# Output of a DFT surrogate for real and hypothetical materials (not simulated directly)

Calculations on Er2AgSn2Sb5 in Fm-3m with ML-r2SCAN (remark: probably metallic, and in good metals electrons carry most of the heat) yield a lower limit of lattice thermal conductivity of 0.425 W/(m·K).
Calculations on CaReZn2Ga2 in P-3m1, no. 164 with ML-r2SCAN (remark: probably metallic, and in good metals electrons carry most of the heat) yield a lower limit of lattice thermal conductivity of 0.780 W/(m·K).
With ML-r2SCAN, we obtain for V3NbB4 in Amm2, no. 38 (remark: probably metallic, and in good metals electrons carry most of the heat) a lower limit of lattice thermal conductivity of 2.72 W/(m·K).
Calculations on V4WMn3 in P4/mmm, no. 123 with ML-r2SCAN (remark: probably metallic, and in good metals electrons carry most of the heat) yield a lower limit of lattice thermal conductivity of 1.18 W/(m·K).
With ML-r²SCAN+U, we obtain for Li4Ti3V2O14 in R3c, no. 161 a lower limit of lattice thermal conductivity of 1.67 W/(m·K).
With ML-r2SCAN, we obtain for FeCoIrPt in C2/m, no. 12 (remark: probably metallic, and in good metals electrons carry most of the heat) a lower limit of lattice thermal conductivity of 1.00 W/(m·K).
With ML-r2SCAN, we obtain for La3PtZn2 in P4/mmm, no. 123 (remark: probably metallic, and in good metals electrons carry most of the heat) a lower limit of lattice thermal conductivity of 0.422 W/(m·K).
With ML-r2SCAN, we obtain for Sr2BPO6 in P42/m a lower limit of lattice thermal conductivity of 1.35 W/(m·K).